Estimated by a model fitted to DFT

| Formula | Theory | Remark | Result |
|---|---|---|---|
| Fm-3m CoSi2(110) on P21/c Pt5Se4(001) | surrogate r²SCAN+rVV10 | - | ideal work of separation (W_sep) 1.99 J/m2 |
| half-Heusler TmNiSb(110)/orthorhombic SnS(100) | surrogate r²SCAN+rVV10 | - | ideal work of separation (W_sep) 1.16 J/m2 |
| I41md NbAs(001) on Fm-3m TaC(100) | surrogate r²SCAN+rVV10 | - | ideal work of separation (W_sep) 2.99 J/m2 |
| interface between Pt3Sn(111) and Sc2Si2O7(110) | surrogate r²SCAN+rVV10 | this method failed a lab check: a work of adhesion's change between two substrates | separation work 0.71 J/m2 |
| hexagonal Pd2Si(0001)/hexagonal MoTe2(0001) | surrogate r²SCAN+rVV10 | this method failed a lab check: work of separation | ideal work of separation (W_sep) 0.94 J/m2 |
| hexagonal HfB2(11-20)/orthorhombic LiC(011) | surrogate r²SCAN+rVV10 | this method failed a lab check: work of separation | ideal work of separation (W_sep) 1.95 J/m2 |
| interface between Al(111) and TiSi(001) | surrogate r²SCAN+rVV10 | this method has passed no lab check, and failed one on pairs that react | separation work 2.3 J/m2 |
| Fm-3m LaBi(100) on I4/mmm Gd2BiO2(001) | surrogate r²SCAN+rVV10 | - | ideal work of separation (W_sep) 1.43 J/m2 |